Surrogate-model predictions

- wurtzite AlN, Ta on the Al sublattice and substitutional Sn on the Al site side by side: ML-HSE06 binding energy with the Fermi level at mid-gap -1.05 eV
- monoclinic HfO2 in P21/c, Ta on Hf's site next to W on Hf's site: ML-HSE06 binding energy (attraction positive) for Ta_Hf(0) + W_Hf(-1) → Ta_Hf–W_Hf(-1) 0.17 eV
- hexagonal La2O3, complex of Ni at an interstitial site and a single H interstitial at nearest-neighbour separation: ML-estimated HSE06 neutral-state association energy 1.77 eV
- 4H-SiC, substitutional S on the C site and the S_Si substitutional defect side by side: surrogate HSE06 complex binding energy for total charge +1 1.68 eV